Surrogate-model predictions

estimated r2SCAN+rVV10 run on film of Mg2Sn(111) on BaSiF6(11-20) finished: work of separation = 0.48 J/m²
estimated r2SCAN+rVV10 run on film of HfB12(100) on Ba3GeO(010) (remark: this method failed a lab check: work of separation) finished: work of separation = 1.74 J/m²
estimated r2SCAN+rVV10 run on film of NbP(103) on TaSi2(10-10) finished: work of separation = 2.76 J/m²
estimated r2SCAN+rVV10 run on film of MoC(10-11) on NdSe(100) finished: work of separation = 2.12 J/m²
estimated r2SCAN+rVV10 run on film of Nb3Sn(110) on CuCl(110) (remark: this method failed a lab check: work of separation) finished: work of separation = 2.44 J/m²
estimated r2SCAN+rVV10 run on film of ScSb(100) on Au(111) finished: work of separation = 1.6 J/m²
estimated r2SCAN+rVV10 run on film of PtTe2(0001) on NaYS2(0001) (remark: this method failed a lab check: work of separation) finished: work of separation = 0.37 J/m²
estimated r2SCAN+rVV10 run on film of NiO(100) on HoNiSb(110) finished: work of separation = 1.31 J/m²